ML estimates:

Within ML-r2SCAN+rVV10, single-layer ZrNCl in contact with PdBi₂ is found to have a unrelaxed work of separation of 0.29 J/m².